# Approximate values from a learned model for materials that may not exist

| formula | symmetry | method | average electron effective mass [m_0] |
|---|---|---|---|
| Sb2Cl7F3 | No. 14 | ML-DFT-r2SCAN | 0.94 |